Surrogate-model predictions

trigonal Mg3Sb2(0001) grown on trigonal Nd2O2Se(01-11) / ML-predicted r2SCAN+rVV10 / ideal work of separation 0.79 J m⁻²
hexagonal Be(0001) grown on cubic GaP(111)A / ML-predicted r2SCAN+rVV10 (remark: this method failed a lab check: work of separation) / ideal work of separation 1.39 J m⁻²